# Approximate values from a learned model for possibly hypothetical materials

Compound, Space group, Method, DOS at EF [per eV per atom]
HfNi2C2, "P-1, No. 2", ML-r2SCAN, 0.411